These notes report only estimates from a machine-learned model of what the named methods would give, not calculations or measurements. Some random noise has been added.

The table lists the ML-predicted HSE binding energy (positive if they attract) (between neutral defects) for Na at an interstitial site neighboring As incorporated on the Se sublattice in ZnSe as about 2.68 eV.
For the complex formed by Ba on the La site and a Zr interstitial in A-La2O3, the ML-predicted HSE E_bind (neutral defects, > 0 is attractive) is 4.92 eV.
The ML-predicted HSE functional places the binding energy E_b (> 0 is attractive) for neutral pair from neutral constituents for Bi_P–Tiᵢ in zinc-blende GaP at 0.2 eV.
For the binding energy for neutral pair from neutral constituents (positive = bound) for H on Se's site next to interstitial Sc in 2H-WSe2 (P63/mmc), the ML-predicted HSE value is 2.1 eV.
